Learned estimates of DFT results for possibly hypothetical materials (not calculations).

ML-r²SCAN+rVV10 predicts that amorphous C53Si47 at 2.469 g/cm³ (remark: a learned potential made the glass) has a Young modulus of 224 GPa.

ML-r²SCAN+rVV10 gives amorphous Ta64Co36 oxide (remark: a learned potential made the glass) a Young modulus of 93 GPa.

ML-r²SCAN+rVV10 predicts that a-W0.58Hf0.19Al0.12Si0.11O1.56N0.64 (remark: a learned potential made the glass) has a Young modulus of 94 GPa.

ML-r²SCAN+rVV10 gives a-S42Sb40Se12Ge6 (remark: a learned potential made the glass) a Young modulus of 20 GPa.

ML-r²SCAN+rVV10 gives a-As53S31Se16 (remark: a learned potential made the glass) a Young modulus of 16 GPa.

ML-r²SCAN predicts that Co66Tl13P12Nb9 metallic glass (remark: a learned potential made the glass; the modulus is about 15% above a fully relaxed glass's) has a Young modulus of 107 GPa.

ML-r²SCAN predicts that Co68P23Y9 metallic glass (remark: a learned potential made the glass; the modulus is about 15% above a fully relaxed glass's) has a Young modulus of 147 GPa.

ML-r²SCAN+rVV10 predicts that a-Sb42Se37In21 (remark: a learned potential made the glass) has a Young modulus of 32 GPa.